Estimated by a model fitted to DFT

At the ML-r2SCAN+rVV10 level, face-centered cubic Pt(111) grown on orthorhombic perovskite YScO3(110) (remark: this method failed a lab check: work of separation) shows a work of separation per unit area of 1.47 J/m².
At the ML-r2SCAN+rVV10 level, I4/mcm Zr2Ni(110) on P63/mcm Ta5N6(0001) shows a work of separation per unit area of 4.8 J/m².
According to ML-r2SCAN+rVV10, cubic LaRh2(100) grown on tetragonal NbPd3(001) has a work of separation per unit area of 4.5 J/m².
At the ML-r2SCAN+rVV10 level, Fd-3m YIr2(110) on P63/mmc Ta2GaC(0001) shows a work of separation per unit area of 5.3 J/m².
At the ML-r2SCAN+rVV10 level, cubic V3Si(100) grown on orthorhombic Ba2ZnAs2(010) (remark: this method failed a lab check: work of separation) shows a work of separation per unit area of 1.72 J/m².
At the ML-r2SCAN+rVV10 level, Fm-3m Rh2P(110) on P213 CoSi(110) shows a work of separation per unit area of 2.95 J/m².
According to ML-r2SCAN+rVV10, Fm-3m Yb(100) on Fm-3m YH2(111) has a work of separation per unit area of 1.32 J/m².
At the ML-r2SCAN+rVV10 level, Pmmn CuTe(001) on P63/mmc Cd(10-11) shows a work of separation per unit area of 0.56 J/m².
According to ML-r2SCAN+rVV10, monoclinic CuAl(10-1) grown on face-centered cubic Pt(111) has a work of separation per unit area of 4.43 J/m².
At the ML-r2SCAN+rVV10 level, W5Si3-type V5Si3(101) grown on hexagonal Mg(10-10) shows a work of separation per unit area of 2.38 J/m².
According to ML-r2SCAN+rVV10, trigonal Ge2As2Te5(0001) grown on tetragonal KN3(100) has a work of separation per unit area of 0.24 J/m².
According to ML-r2SCAN+rVV10, Pm-3m Ti3AlN(100) on Fm-3m Fe3Si(110) has a work of separation per unit area of 3.69 J/m².
At the ML-r2SCAN+rVV10 level, cubic Laves phase YRh2(110) grown on cubic Rb2PbCl6(110) (remark: this method failed a lab check: work of separation) shows a work of separation per unit area of 2.5 J/m².
At the ML-r2SCAN+rVV10 level, P4/mmm CoPt(001) on P213 CoSi(110) shows a work of separation per unit area of 3.93 J/m².
According to ML-r2SCAN+rVV10, face-centered cubic Au(100) grown on B3 BeTe(110) (remark: this method failed a lab check: work of separation) has a work of separation per unit area of 1.02 J/m².
At the ML-r2SCAN+rVV10 level, hexagonal NbB2(0001) grown on orthorhombic Pd3S(001) shows a work of separation per unit area of 4.26 J/m².
At the ML-r2SCAN+rVV10 level, cubic AgBr(100) grown on orthorhombic CaNb2O4(100) shows a work of separation per unit area of 1.05 J/m².
According to ML-r2SCAN+rVV10, rhombohedral NiCl2(0001) grown on trigonal Mg4Ta2O9(0001) has a work of separation per unit area of 0.39 J/m².
At the ML-r2SCAN+rVV10 level, tetragonal K2MgH4(001) grown on wolframite-type InNbO4(010) shows a work of separation per unit area of 0.6 J/m².
According to ML-r2SCAN+rVV10, I41/amd Mo2N(001) on Cmcm ScSi(111) has a work of separation per unit area of 3.07 J/m².
At the ML-r2SCAN+rVV10 level, cubic ThN(100) grown on orthorhombic Ta5B6(010) shows a work of separation per unit area of 3.24 J/m².
At the ML-r2SCAN+rVV10 level, B3 BeTe(110) grown on cubic ZnS(110) shows a work of separation per unit area of 1.37 J/m².
At the ML-r2SCAN+rVV10 level, cubic Ge(111) grown on trigonal AgScSe2(10-10) shows a work of separation per unit area of 1.51 J/m².
According to ML-r2SCAN+rVV10, half-Heusler YPtSb(100) grown on orthorhombic LiC(101) has a work of separation per unit area of 0.92 J/m².